Surrogate-model predictions

formula	system	method	binding energy of the complex (Be_Hf²⁻ + Oᵢ²⁻ ⇌ (Be_Hf-Oᵢ)⁴⁻, positive means attraction) [eV]
monoclinic HfO₂	(Oᵢ + Be_Hf) complex	surrogate HSE06	-0.3